Estimated by a model fitted to DFT

surrogate HSE06 gives In on Hf's site next to interstitial K in monoclinic HfO2 (space group P21/c) a binding energy for all-neutral constituents of 5.53 eV.